These calculated values have been blurred a little, so none is exact.

The short answer is that the approximate r2SCAN+rVV10 with HSE06 band edges valence-band edge of the film above that of the substrate for SrSb<sub>2</sub>O<sub>6</sub>(11-20) (P-31m) covered by TiO<sub>2</sub>(101) (P4<sub>2</sub>/mnm) is about 1.5 eV.
According to approximate r2SCAN+rVV10 with HSE06 band edges, the valence-band edge of the film above that of the substrate for BaTiO<sub>3</sub>(100) (P4mm) covered by Cu<sub>2</sub>ZnSiTe<sub>4</sub>(110) (I-42m) equals about 3.3 eV.
The entry for AlInP<sub>2</sub>(100) (P-4m2) [zincblende (110)] covered by Bi<sub>2</sub>O<sub>2</sub>Se(103) (I4/mmm) records the approximate r2SCAN+rVV10 with HSE06 band edges valence-band edge of the film above that of the substrate as about -0.06 eV.
Going by approximate r2SCAN+rVV10 with HSE06 band edges, the valence-band edge of the film above that of the substrate for Pna21 BiInO3(010) on F-43m CdS(110) should be -0.25 eV.
Applied to Pnnm CaBr2(100) on I-42d ZnSnAs2(110), approximate r2SCAN+rVV10 with HSE06 band edges gives the valence-band edge of the film above that of the substrate as -1.8 eV.
Our approximate r2SCAN+rVV10 with HSE06 band edges estimate of the valence-band edge of the film above that of the substrate for P-4m2 HgCdTe2(100) [zincblende (110)] on P21/m V2O5(001) is 2.37 eV.
[approximate r2SCAN+rVV10 with HSE06 band edges] The valence-band edge of the film above that of the substrate for BaZnO<sub>2</sub>(0001) (P3<sub>1</sub>21) covered by AgCu<sub>2</sub>PS<sub>4</sub>(110) (Pmn2<sub>1</sub>) is about 1.49 eV.
Using approximate r2SCAN+rVV10 with HSE06 band edges, we find that the valence-band edge of the film above that of the substrate for AlGaN<sub>2</sub>(110) (Pmc2<sub>1</sub>) [wurtzite (10-10)] covered by C(100) (Fd-3m) is about 1.08 eV.
Approximate r2SCAN+rVV10 with HSE06 band edges valence-band edge of the film above that of the substrate for R-3m TlSbTe2(0001) on P63mc CdBr2(0001) [4H polytype]: 4.1 eV.
Our approximate r2SCAN+rVV10 with HSE06 band edges estimate of the valence-band edge of the film above that of the substrate for Pmc21 AlGaN2(010) [wurtzite (10-10)] on P212121 ZnO2H2(001) is 0.80 eV.
As for InGaAs<sub>2</sub>(100) (P-4m2) [zincblende (110)] covered by RbLaSe<sub>2</sub>(10-11) (R-3m), the valence-band edge of the film above that of the substrate with approximate r2SCAN+rVV10 with HSE06 band edges comes out at about -1.24 eV.
We consider CsPbCl<sub>3</sub>(100) (Pm-3m) covered by InAs(110) (F-43m), for which the approximate r2SCAN+rVV10 with HSE06 band edges valence-band edge of the film above that of the substrate is 0.71 eV.
The approximate r2SCAN+rVV10 with HSE06 band edges result for the valence-band edge of the film above that of the substrate of Sr<sub>3</sub>SiO(010) (Pnma) covered by BaHCl(001) (P4/nmm) is about -4.63 eV.
The valence-band edge of the film above that of the substrate that approximate r2SCAN+rVV10 with HSE06 band edges assigns to MgAl<sub>2</sub>O<sub>4</sub>(110) (Fd-3m) covered by LaFeO<sub>3</sub>(100) (Pnma) is 0.71 eV.
This section concerns ErNiSb(110) (F-43m) covered by MgSb<sub>2</sub>O<sub>6</sub>(100) (P4<sub>2</sub>/mnm) (remark: 4f levels left out), whose valence-band edge of the film above that of the substrate in approximate r2SCAN+rVV10 with HSE06 band edges is about -3.09 eV.
The entry for MgO(100) (Fm-3m) covered by RuSe<sub>2</sub>(100) (Pa-3) records the approximate r2SCAN+rVV10 with HSE06 band edges valence-band edge of the film above that of the substrate as 0.66 eV.
